Calculated results with some random noise added

approximate HSE06 run on monoclinic HfO2, N atom occupying an O site paired with Sr in place of one Hf atom (remark: N_O–Sr_Hf(0) has rearranged away from the named sites; the host may rearrange around N_O–Sr_Hf(0); the host may rearrange around Sr_Hf(0)) finished: binding energy, neutral complex from neutral partners = 3.04 eV